Machine-learning estimates, not calculations

[ML-estimated HSE06] cubic BN, complex of the Ni interstitial and Ta occupying one B site at nearest-neighbour separation (remark: shallow levels aren't counted): transition level above valence band (+3/+2) = 1.19 eV
[ML-estimated HSE06] Hf0.5Zr0.5O2 in hafnia's polar orthorhombic form, with Hf and Zr in alternate (001) planes, 1NN complex of La at a site normally held by Zr with B on the Hf sublattice (remark: shallow levels aren't counted): position of the 0/-2 level above the VBM = 1.48 eV
[ML-HSE06] sinoite (Si2N2O), I substituting for N and the P_Si substitutional defect on neighbouring sites (remark: shallow levels aren't counted): -1/-3 ionization level above the VBM = 5.95 eV
[estimated HSE06] C (space group Fd-3m), extra, interstitial Cu atom beside S on the C site (remark: shallow levels aren't counted): transition level above valence band (+3/+2) = 0.48 eV
[estimated HSE06] monoclinic HfO2 (space group P21/c), F substituting for O and a single Nb atom replacing Hf on neighbouring sites (remark: shallow levels aren't counted): ε(+1/0) above the valence band maximum = 4.12 eV
[ML-HSE06] β-Ga2O3, complex of Ti in place of one Ga atom and Ti in place of one Ga atom (remark: shallow levels aren't counted): E(+2/+1) − E_VBM = 3.11 eV
[ML-estimated HSE06] rock-salt MgO, first-neighbour pair formed by Hf at a site normally held by Mg and an extra F atom between lattice sites (remark: shallow levels aren't counted): ε(+1/0) referenced to the valence band edge = 5.57 eV
[ML-predicted HSE06] cubic Y2O3 (space group Ia-3), zinc in place of one yttrium atom beside calcium substituting for yttrium (remark: shallow levels aren't counted): location of ε(-2/-4) above the valence band edge = 5.61 eV
[surrogate HSE06] anatase TiO2 (space group I41/amd), Si-on-Ti substitution as a nearest neighbour of Al occupying one Ti site (remark: shallow levels aren't counted): energy of the +1/0 transition above the valence band top = 0.85 eV
[surrogate HSE06] wurtzite ZnO, one Na atom in place of a host Zn atom with Mn at an interstitial site as its nearest neighbour (remark: shallow levels aren't counted): +3/+2 charge-state transition energy above the VBM = 0.59 eV
[surrogate HSE06] low quartz (SiO2), N_O-Cu_i pair (remark: shallow levels aren't counted): transition level above valence band (0/-2) = 6.98 eV
[ML-predicted HSE06] A-type La2O3, interstitial H as a nearest neighbour of substitutional K on the La site (remark: shallow levels aren't counted): +1/-1 charge-state transition energy above the VBM = 1.01 eV
[ML-HSE06] InGaZnO4 (space group P2/m), Fe_Ga-Si_O pair, an ordered alloy (remark: shallow levels aren't counted): thermodynamic +3/+1 level above the valence band = 1.81 eV
[estimated HSE06] bixbyite In2O3 (space group Ia-3), Cl on O's site next to N on O's site (remark: shallow levels aren't counted): ε(+4/+3) − E_V = 0.82 eV
[estimated HSE06] 2H-WSe2, single C atom replacing W and Ti occupying one W site on neighbouring sites (remark: shallow levels aren't counted): transition level above valence band (0/-1) = 0.15 eV
[surrogate HSE06] Si-I, interstitial Cr next to interstitial Fe (remark: shallow levels aren't counted): (+2/+1) level measured from the valence band maximum = 0.43 eV
[ML-estimated HSE06] α-Al2O3, carbon on the oxygen site paired with a Cu_i interstitial (remark: shallow levels aren't counted): position of the +4/+3 level above the VBM = 1.91 eV
[ML-predicted HSE06] zinc-blende InP, Re in place of one In atom beside C replacing an In atom (remark: shallow levels aren't counted): location of ε(+1/-1) above the valence band edge = 1.25 eV
[surrogate HSE06] 3C-SiC, Ga on C's site next to P on Si's site (remark: shallow levels aren't counted): transition level above valence band (+2/+1) = 0.09 eV
[ML-predicted HSE06] wurtzite GaN, Ag on Ga's site next to B on Ga's site (remark: shallow levels aren't counted): ε(-1/-2) referenced to the valence band edge = 1.75 eV
[ML-estimated HSE06] litharge-type SnO, single Ge atom replacing Sn paired with substitutional Al on the Sn site at nearest-neighbour distance (remark: shallow levels aren't counted): position of the 0/-1 level above the VBM = 0.34 eV
[ML-HSE06] zinc-blende AlAs, La_Al-V_Al complex (remark: shallow levels aren't counted): thermodynamic charge transition level (+1/0) from the valence band = 0.14 eV
[ML-estimated HSE06] germanium, chlorine replacing a germanium atom paired with a beryllium atom at an interstitial site (remark: shallow levels aren't counted): thermodynamic charge transition level (0/-1) from the valence band = 0.68 eV
[ML-predicted HSE06] zircon, ZrSiO4, Ca_Zr-La_Zr pair (remark: shallow levels aren't counted): location of ε(-1/-3) above the valence band edge = 1.35 eV